# Learned estimates of DFT results for possibly hypothetical materials (not calculations)

S₃ThTl₂ [C2/m, No. 12] was studied in ML-r2SCAN + spin-orbit coupling, where its linear-in-k valence-band spin-splitting parameter equals 0.0000 eV Å.
Within ML-DFT (r2SCAN), C₇Li₄NTi₈ [Cmc2₁, No. 36] is found to have an imaginary part of the dielectric function at 633 nm of 10.4.
Within ML-r2SCAN + spin-orbit coupling, BrCa₈F₃N₄ [R3m, No. 160] is found to have a spin-splitting energy ΔE (VB) of 0.13 meV.
Within ML-DFT (r2SCAN), Ce₃NiS₆ [Cmc2₁, No. 36] is found to have a transverse elastic wave velocity vt of 2.40 km s⁻¹.
Within ML-DFT (r2SCAN), Co₁₀CuNb₄Pt₂ [I4/mmm, No. 139] is found to have a bandgap calculated with spin–orbit coupling (SOC) of 0.00 eV.
BaScU [I4/mmm, No. 139] was studied in ML-DFT (r2SCAN), where its elastic modulus c11 equals 57 GPa.
N on O's site in Ag2CdSnSe2O2 [C2] was studied in ML-r2SCAN+rVV10, against HSE06's band edges, where its energy separation between the deepest defect level and the nearest band edge equals 0.238 eV.
Within ML-r2SCAN+rVV10, C₁₈H₃₆Cl₂₀N₄ [P1̄, No. 2] is found to have a predicted smallest direct gap including spin–orbit coupling (SOC) of 3.55 eV.